compound & space group & method & formation energy per atom [eV per atom] \\
\hline
Bi3I2Br2 & R-3 & ML-r²SCAN & -0.5 \\
RhCu$_{6}$Au & P4/mmm & ML-r²SCAN & 0.0 \\
Si$_{5}$Sb$_{6}$ & P4/nmm & ML-r²SCAN & 0.2 \\
Y$_{2}$KZnAs$_{2}$O$_{2}$ & P$\bar{4}$m2 & ML-r²SCAN & -2.1 \\
Al$_{12}$Ge & R$\bar{3}$ & ML-r²SCAN & 0.1 \\
La$_{2}$MgZn$_{3}$ & Pmmm & ML-r²SCAN & -0.3 \\
Zr$_{3}$AlB$_{4}$ & Pmmm & ML-r²SCAN & -0.8 \\
MgZn2Sn & Fm-3m & ML-r²SCAN & 0.1 \\
YHf$_{3}$Zr$_{4}$Al$_{2}$Sn$_{2}$C$_{7}$ & Amm2 & ML-r²SCAN & -0.8 \\
Li4Zn4CuSi2Au4 & C2 & ML-r²SCAN & -0.3 \\
K6GaAg2W9S15 & Pnnm & ML-r²SCAN & -0.9 \\
PbNb$_{2}$O$_{6}$ (lead metaniobate) & R3 & ML-HSE06 & -2.4 \\
PdSi$_{2}$ & P6$_{3}$/mmc & ML-r²SCAN+D4 & -0.1 \\
Mg$_{2}$Ru$_{3}$Pt$_{4}$Au$_{15}$ & Immm & ML-r²SCAN & -0.1 \\
K$_{2}$ZrBr$_{4}$Cl$_{2}$ & Cc & ML-r²SCAN+rVV10 & -2.0 \\
BaW$_{2}$O$_{7}$ & I4/mmm & ML-r²SCAN & -2.5 \\